Learned estimates of DFT results for real and hypothetical materials (not first-principles results)

LiNH$_2$ (P$\bar{4}$2$_1$m), sulfur dopant on a nitrogen site / ML-r²SCAN with HSE06 band edges (remark: further charges may be stable) / (+/0) CTL above the VBM 3.26 eV
Pb(111) on ZrN(110) (rock salt structure) / ML-r²SCAN+rVV10 (remark: this method failed a lab check) / W$_{sep}$ 1.81 J/m²
YZr$_2$ (Cmcm) / ML-r²SCAN / B$_0$ 68 GPa
a-AlNiNbSi (atomic ratio Al:Ni:Nb:Si = 53:28:9:10) / ML-r²SCAN (remark: a learned potential made the glass) / density 5.05 g/cc
Ni (P6$_3$/mmc), single cobalt impurity atom / ML-r²SCAN / ΔH$_{sol}$ (elemental solute reference) -0.06 eV
rhombohedral ScBO$_3$(10$\bar{1}$1)/tetragonal AgTaF$_6$(001) heterostructure / ML-r²SCAN+rVV10 with HSE06 band edges / valence band discontinuity ΔE$_v$ (positive if higher in ScBO$_3$) 0.72 eV
monolayer GaS on Ru(10-10) / ML-r²SCAN+rVV10 / unrelaxed work of separation W$_{sep}$ 1.39 J/m²
PSbO5 (C2/c) / ML-r²SCAN+rVV10 / B$_0$ 109 GPa
V$_3$Si/GaAs(100) metal-semiconductor junction / ML-r²SCAN / energy per unit interface area 0.89 J/m²
InSb (F$\bar{4}$3m), antimony diffusing interstitially, path: the easiest / ML-r²SCAN+rVV10 on a learned potential's paths / activation barrier for hopping 0.28 eV
Ba$_x$Sr$_{1-x}$ZrO$_3$ (x = 0.5)/PbHf$_x$Ti$_{1-x}$O$_3$ (x = 0.5) heterojunction, (001) orientation, at the in-plane lattice constant of LaScO$_3$ / an ML model of a dielectric-dependent hybrid + spin-orbit coupling (remark: this method failed a lab check) / valence band discontinuity ΔE$_v$ (positive if higher in Ba$_{0.5}$Sr$_{0.5}$ZrO$_3$) -1.36 eV
Sr$_2$CaZn$_4$Ga$_3$ (114) surface (P$\bar{4}$m2) / an ML model of the study of adsorption in HSE06 (starting from r²SCAN's structures) / CO adsorption energy (HSE06) -0.81 eV
LiAlV$_4$O$_8$ (I$\bar{4}$), aluminum vacancy hopping, ion charge: 3, path: the easiest / ML-HSE06 on a learned potential's paths / activation barrier for hopping 1.54 eV
K3EuGe3O8(OH)2 (Pnma) / ML-r²SCAN / electron effective mass m* 25.8 mₑ
amorphous As14Sb34Bi52 / ML-r²SCAN with HSE06's shift (remark: a learned potential made the glass; this method failed a lab check) / predicted Tauc band gap 0.54 eV
ScZr3C2NHF (R3m), (11-20) surface / ML-RPBE / C adsorption energy (RPBE) 2.13 eV
melt-quenched amorphous ZrNiSiB (atomic ratio Zr:Ni:Si:B = 36:18:37:9) / ML-r²SCAN (remark: a learned potential made the glass; the modulus is about 15% above a fully relaxed glass's) / E 151 GPa
melt-quenched amorphous La$_{19.8}$B$_{17.8}$Hf$_2$O$_{60.4}$ / ML-r²SCAN+rVV10 (remark: a learned potential made the glass) / E 75 GPa
AuAsS$_4$ (P$\bar{1}$) / ML-r²SCAN+rVV10 (remark: without LO-TO splitting) / highest-frequency Γ mode without LO–TO splitting 462 cm-1
Ba$_8$Al$_{10}$Te$_5$(BTe$_3$)$_{12}$ (P$\bar{1}$), beryllium dopant on a boron site / ML-HSE06 (remark: further charges may be stable) / acceptor ionization energy (0/-) 0.28 eV
largely disordered AlZn gate on HfSiO$_4$, with 4.5 O/nm² at the interface / ML-r²SCAN (remark: a learned potential made the glass) / unrelaxed work of separation 2.20 J/m²
Rh$_4$SnTe$_3$ (Pm), neutral tellurium vacancy defect, Te-rich limit / ML-r²SCAN / defect formation energy 2.57 eV
KHoS$_2$ (10$\bar{1}$4) surface (R$\bar{3}$m) / ML-r²SCAN+rVV10 (remark: 4f levels left out) / E$_{vac}$ − E$_{VBM}$ 5.01 eV
AgMgCuTe$_4$ (I$\bar{4}$) / ML-r²SCAN / predicted band gap E$_g$ 0.11 eV